Task: estimate the ML-DD-r2SCANH with spin-orbit coupling result for CdZnPBr (No. 14).
Answer: predicted band gap 2.9 eV

Q: What does ML-r²SCAN give for the HfNi/a-HfO2 interface, with 7 O/nm² at the interface (remark: a learned potential made the glass)?
A: The unrelaxed work of separation is 3.9 J/m².

Q: What does ML-r2SCAN+rVV10 give for the (10-13) face of In6CuTe4RhO4 (No. 187)?
A: The surface energy is 0.5 J/m2.

Task: estimate the ML-r²SCAN result for the Hf3Mn/a-ZrO2 interface (remark: a learned potential made the glass; this method failed a lab check).
Answer: effective work function 3.7 eV

Task: estimate the ML-r2SCAN+rVV10 result for CoIn6Bi2 (P4/mmm).
Answer: formation energy 0.1 eV/atom

Q: What does ML-r2SCAN with HSE06's shift give for silicon strontium oxide glass (Si0.94Sr0.06O1.94) (remark: a learned potential made the glass; this method failed a lab check)?
A: The predicted Tauc gap is 7.3 eV.

Q: What does ML-r²SCAN give for Gd4SrGa3 (No. 25)?
A: The plasma frequency is 2.1 eV.

Q: What does ML-r²SCAN give for Sr solute in Ti at 500 K?
A: The free energy of segregation to grain boundaries is -0.5 eV.

Task: estimate the ML-r2SCAN+rVV10 result for lanthanum bismuth zirconium oxide glass (Bi/(La+Bi+Zr) = 0.29, Zr/(La+Bi+Zr) = 0.21) (remark: a learned potential made the glass).
Answer: formation energy -3.0 eV/atom

Task: estimate the ML-r²SCAN result for the neutral La vacancy (V_La) in Sr3La4Sc2Ag14 (No. 160) (La-rich growth conditions).
Answer: formation energy 1.8 eV

Task: estimate the ML-r2SCAN on a learned potential's paths result for migration of the O vacancy in SrZnOSe (No. 36) (ion charge: -2, path: the easiest).
Answer: migration barrier 0.9 eV

Q: What does ML-HSE06 with spin–orbit coupling give for the InGaAs (43.75% In)/In0.3125Al0.5Ga0.1875As heterojunction (substrate: GaSb(001)) (remark: this method failed a lab check)?
A: The electron barrier from the first layer into the second is 0.5 eV.

Task: estimate the ML-r²SCAN result for Sr2Ni33B2O37 (No. 33).
Answer: static dielectric constant 13

Q: What does ML-r²SCAN give for a neutral O vacancy in Ag8Ti8O27 (R3m) (O-rich)?
A: The formation energy is -0.2 eV.

Q: What does an ML model of a dielectric-dependent hybrid with spin–orbit coupling give for the β-Ga2O3/β-(In0.25Ga0.75)2O3 heterojunction (substrate: β-In2O3(010)) (remark: this method failed a lab check)?
A: The electron barrier from the first layer into the second is -0.2 eV.

Task: estimate the ML-r²SCAN result for a dilute P dopant in Mo (molybdenum) (No. 229).
Answer: heat of solution from its element 0.0 eV

Q: What does ML-r2SCAN+rVV10 with HSE06 band edges give for the AuAl2(111)–PtTe2 monolayer interface (remark: this method failed a lab check)?
A: The electron barrier is 0.8 eV.

Task: estimate the ML-r²SCAN result for Hf2Mn2GaAs (I-42d).
Answer: shear modulus 75 GPa

Q: What does an ML model of the study of adsorption in HSE06 (starting from r2SCAN+rVV10's structures) give for the (0001) surface of Ga4Sb3As (P63mc)?
A: The adsorption energy of O by HSE06 is 0.8 eV.

Task: estimate the ML-HSE06 result for SiAlTaON glass (18.9 at.% Si, 13.9 at.% Al, 5.8 at.% Ta, 38.8 at.% O and 22.8 at.% N) (remark: a learned potential made the glass).
Answer: predicted gap with tail states 3.7 eV

Q: What does ML-r2SCAN+U give for Cu3WO6 (No. 148)?
A: The mean linear thermal expansion at 300 K is 10 ppm/K.

Q: What does ML-HSE06 with spin–orbit coupling give for the In0.1875Ga0.8125As0.6875P0.3125/GaAs heterojunction (substrate: AlSb(001)) (remark: this method failed a lab check)?
A: The electron barrier from the first layer into the second is 0.0 eV.

Task: estimate the ML-r2SCAN+rVV10 result for P21/m In6S7(001) on P-4m2 InGaP2(100) [zincblende (110)] (remark: this method failed a lab check).
Answer: work of separation 0.8 J/m²

Q: What does ML-HSE06 give for YZrIr (No. 74)?
A: The predicted band gap is 0.0 eV.